Rough figures, taken from calculations and perturbed at random.

For a pair made of a H interstitial defect and a vacancy on the Si sublattice in sinoite (N2OSi2) (remark: the host may rearrange around v_Si(-2); v_Si can rearrange into a lower defect), the pairing energy (E_F = E_v + E_g/2, positive means attraction) at the approximate HSE06 hybrid DFT level of theory is about 3.50 eV.
According to approximate r2SCAN meta-GGA, the pairing energy (Sn_Si^× + Fe_i^× -> (Sn_Si–Fe_i)^×, positive means attraction) for a pair made of a Fe interstitial defect and a substitutional Sn dopant in diamond cubic Si (Fd-3m, #227) equals about -0.2 eV.
Property: pairing energy (W_Hf^× + Y_Zr′ -> (W_Hf–Y_Zr)′, positive means attraction); system: W on Hf's site next to Y on Zr's site in HfZrO4 (Pc, an ordered alloy); approximate PBE0 value: 0.3 eV.
According to approximate HSE06 hybrid DFT, the pairing energy (O_S^× + H_i^• -> (O_S–H_i)^•, positive means attraction) for O on S's site next to interstitial H in 2H-WS2 (P63/mmc) equals 0.75 eV.
Applied to Mg on Si's site next to P on Si's site in 4H-SiC (P63mc), approximate r2SCAN meta-GGA gives the pairing energy (Mg_Si^× + P_Si^• -> (Mg_Si–P_Si)^•, positive means attraction) as 0.12 eV.
At the approximate PBE0 level, the pairing energy (V_O^•• + V_Zn′′ -> (V_O–V_Zn)^×, positive means attraction) for a zinc–oxygen divacancy in GaInO4Zn (P2/m, #10, atomically ordered alloy) is 2.2 eV.
The short answer is that the approximate HSE06 hybrid DFT pairing energy (Si_In^• + Sn_In^• -> (Si_In–Sn_In)^••, positive means attraction) for a pair made of a Sn dopant on an In site and a Si dopant on an In site in zinc-blende InP is about -0.13 eV.
The pairing energy (N_O^••• + Ti_Ga^• -> (N_O–Ti_Ga)^••••, positive means attraction) that approximate r2SCAN meta-GGA assigns to a pair made of a Ti dopant on a Ga site and a N dopant on an O site in beta-Ga2O3 (C2/m, #12) (remark: N_O–Ti_Ga(+4) may not be converged) is about -1.15 eV.
System: a pair made of a Zr dopant on an Al site and a Zn dopant on an Al site in 2H-AlN; functional: approximate HSE06 hybrid DFT; pairing energy (n-type limit, E_F = E_c, positive means attraction): -0.08 eV.
